{"formula": "trigonal RuVZrO6", "sg": "P312, #149", "xc": "ML-r2SCAN", "ΔE to next CB (same spin) [eV]": 0.1}